Surrogate-model predictions

Crystal, Method, Remark, Work of separation [J/m²]
tetragonal trinickel phosphide (110)/rhombohedral KYS2 (10-14), ML-predicted r2SCAN+rVV10, this method failed a lab check: work of separation, 0.96
cubic titanium nitride (100)/cubic copper(I) iodide (100), ML-predicted r2SCAN+rVV10, this method failed a lab check: work of separation, 0.75
Fdd2 Au2O3(110) on Fm-3m NaCl(110), ML-predicted r2SCAN+rVV10, -, 1.28
I4/mcm Ni2B(101) on Fm-3m Cu(100), ML-predicted r2SCAN+rVV10, -, 3.9
cubic TaIr3 (100)/tungsten (110) [Im-3m], ML-predicted r2SCAN+rVV10, -, 6.28
Fddd TiSi2(111) on C2/m Pt3Si(110), ML-predicted r2SCAN+rVV10, -, 3.43
orthorhombic Ti3B4 (001)/orthorhombic Ag3Sn (001), ML-predicted r2SCAN+rVV10, -, 2.53
Fm-3m NbN(100) on Fd-3m LiZn(100), ML-predicted r2SCAN+rVV10, -, 2.03